ML estimates for real and hypothetical materials

## ordered Sn0.75Ge0.25O2(015) surface (No. 71)
ML-RPBE results
adsorption energy of CO by RPBE: -0.62 eV

## Pd5BaSi3 (No. 63)
ML-r2SCAN results
resistivity at 300 K: 48 μΩ cm

## crystalline Re/amorphous HfO2 interface, interfacial oxygen 7 nm⁻²
ML-r2SCAN results
remark: a learned potential made the glass; this method failed a lab check
effective work function: 4.95 eV

## Pd4Hg5Ni6Ba10 (No. 65)
ML-r2SCAN results
energy of formation: -0.33 eV per atom